In place of calculations or measurements, all entries below give a machine-learned model's estimate of what the named method would yield. Some random noise has been added.

Q: What is the ML-estimated HSE06 total neutral-cluster binding energy for a vacancy with two Al and one Be on neighbouring lattice sites in germanium (Ge)? A: about 1.5 eV.
With ML-estimated r2SCAN, the relaxed work of separation (cost per unit area of detaching the film, with the impurity on the more favourable face) for the Bi(0001)-on-V-terminated aluminium diboride-structured VB2(0001) interface carrying 13.8 atoms of N per square nanometre (remark: not checked against measurements) is about 0.06 J/m².
The predicted binding energy Eb (positive means attraction) for neutral defects for Cd on Sc's site next to interstitial F in cubic Sc2O3 (Ia-3), using ML-estimated HSE06, is 0.6 eV.
At the ML-estimated HSE06 level, the binding energy (drop in energy from two distant neutral defects to one neutral pair) for the 1NN complex of the Nb-on-Mo substitution with an adsorbed B atom in 1L-MoS2 is about 1.9 eV.
In the case of the first-neighbour pair formed by Se at a site normally held by S and N substituting for S in 1L-MoS2, the association energy (energy released on pairing, with all species neutral) from ML-estimated HSE06 is 1.02 eV.
Our ML-estimated r2SCAN estimate of the dopant segregation energy for P occupying one Si site at the plane of contact between Ti2In5 (relaxed from COD 7222709) and Si(111) (remark: an idealized interface) is -1.2 eV.
Question: For P(O)–Moᵢ in rhombohedral perovskite lanthanum aluminate, what is the binding energy for neutral pair from neutral constituents (energy released on pairing) in ML-estimated HSE06? Answer: 4.19 eV.
The ML-estimated HSE06 result for the incremental interstitial binding energy of a single Ti interstitial attached to the Bi2V complex in α-Ge (remark: all defects neutral) is about 1.97 eV.
ML-estimated r2SCAN+rVV10 predicts the film-substrate work of separation (including relaxation, with the impurity remaining on the surface where it is more stable) for the Ag(111)/α-MoB-structured WB(112) junction incorporating 10.4 atoms/nm² of Zr (remark: this method has passed no lab check, and failed one on pairs that react) to be 3.2 J/m².
The ML-estimated r2SCAN+rVV10 data give the relaxed adhesion energy (work per area to split the interface, minimized over which surface keeps the impurity) for Cr(110) on X2 oxyorthosilicate-structured Y2SiO5(001) with F at 0.58 monolayer coverage trapped beneath the film (remark: this method failed a lab check: a work of adhesion's change between two substrates) as 1.30 J/m².
Q: What is the ML-estimated r2SCAN interfacial segregation energy for substitutional Bi on the Si site at the boundary between Si(100) and a film of BaGe (remark: an idealized interface)? A: -1.8 eV.
